Formula	Method	Remark	Electron Schottky barrier [eV]
Pd2Ge/AlGaAs2 (001) Schottky contact	ML-r2SCAN with HSE06 band edges	this method failed a lab check	1.01
Ta2Co on diamond(110)	ML-r2SCAN with HSE06 band edges	this method failed a lab check	4.34
NiAs/GaAs (100) Schottky contact	ML-r2SCAN with HSE06 band edges	this method failed a lab check	0.77
TiGe2/AlN (000-1) Schottky contact	ML-r2SCAN with HSE06 band edges	this method failed a lab check	2.39
Mo8P5/diamond (100) Schottky contact	ML-r2SCAN with HSE06 band edges	this method failed a lab check	4.30
NiAl/Cd2SeTe (001) Schottky contact	ML-r2SCAN with HSE06 band edges	this method failed a lab check	0.02
Ni4B3 on α-Ga2O3(0001)	ML-r2SCAN with HSE06 band edges	this method failed a lab check	0.66
Co/Ge (110) Schottky contact	ML-r2SCAN with HSE06 band edges	this method failed a lab check	0.55
Al on F-terminated diamond(110)	ML-r2SCAN with HSE06 band edges	this method failed a lab check	0.75
ScGa/In2AsP (110) Schottky contact	ML-r2SCAN with HSE06 band edges	this method failed a lab check	-0.25
PtSn on BAs(001)	ML-r2SCAN with HSE06 band edges	this method failed a lab check	1.39
TiPt3 on Si(111)	ML-r2SCAN with HSE06 band edges	this method failed a lab check	0.69